## tetragonal MgPt5Zn2 in I4/mmm
ML-r²SCAN results
universal anisotropy index A^U: 0.65

## orthorhombic LaNiZn11 in Pmm2
ML-r²SCAN results
avg. Im ε_inter for λ from 800 to 2500 nm: 50.4